ML estimates for real and hypothetical materials (not first-principles results).

| formula | space group | theory | reflectance at 450 nm [%] |
|---|---|---|---|
| Au4CaSn5 | Immm, #71 | ML-r2SCAN | 64.5 |
| Ni6Ag2N | Fm-3m | ML-r2SCAN | 43.1 |